Surrogate-model predictions for materials that may not exist (not calculations)

[ML-r2SCAN+rVV10] cubic Cr (110) on orthorhombic MgSiN₂ (100) (remark: this method failed a lab check): work of separation = 2.70 J/m²
[ML-r2SCAN+rVV10] P63/mmc RhTe(10-10) on Cm ScAl3N4(010) [wurtzite (11-20)] (remark: this method failed a lab check): work of separation = 0.72 J/m²
[ML-r2SCAN+rVV10] Fm-3m Na2Te(111) on Pm-3m BaZrO3(100) (remark: this method failed a lab check): work of separation = 0.75 J/m²
[ML-r2SCAN+rVV10] cubic Pt (110) on cubic YbPd (110) (remark: this method failed a lab check): work of separation = 3.94 J/m²
[ML-r2SCAN+rVV10] I4/mmm Sr3Ti2O7(001) on Pm-3m LaPb3(100) (remark: this method failed a lab check): work of separation = 1.14 J/m²
[ML-r2SCAN+rVV10] tetragonal Pd₄S (100) on cubic Ge (110) (remark: this method failed a lab check): work of separation = 3.19 J/m²
[ML-r2SCAN+rVV10] orthorhombic Ge₂ON₂ (110) on hexagonal Zr (0001) (remark: this method failed a lab check): work of separation = 4.11 J/m²
[ML-r2SCAN+rVV10] cubic PbSe (100) on tetragonal La₂Pd₂O₅ (100) (remark: this method failed a lab check): work of separation = 0.84 J/m²
[ML-r2SCAN+rVV10] tetragonal CuBSe₂ (101) on tetragonal BaSrTi₂O₆ (100) [perovskite (110)], coincidence cell 3 (remark: this method failed a lab check): work of separation = 0.86 J/m²
[ML-r2SCAN+rVV10] cubic Cs (110) on rhombohedral BaGeF₆ (10-10) (remark: this method failed a lab check): work of separation = 0.61 J/m²
[ML-r2SCAN+rVV10] Pm-3m TmAu(111) on I4/mmm Ba2ZnN2(001) (remark: this method failed a lab check): work of separation = 1.96 J/m²
[ML-r2SCAN+rVV10] monoclinic ScNbO₄ (11-1) on orthorhombic Zn₂SnO₄ (010) [spinel (110)] (remark: this method failed a lab check): work of separation = 1.78 J/m²
[ML-r2SCAN+rVV10] orthorhombic ScAlN₂ (010) [wurtzite (10-10)] on SrTe₃ (001) [P-42₁m] (remark: this method failed a lab check): work of separation = 1.10 J/m²
[ML-r2SCAN+rVV10] trigonal CaCd₂As₂ (0001) on cubic CaS (100), coincidence cell 2 (remark: this method failed a lab check): work of separation = 0.65 J/m²
[ML-r2SCAN+rVV10] I-42m V3S(100) on Immm Sr2PdO3(001) (remark: this method failed a lab check): work of separation = 1.91 J/m²
[ML-r2SCAN+rVV10] tetragonal YSi₂ (103) on cubic TaN (100) (remark: this method failed a lab check): work of separation = 1.65 J/m²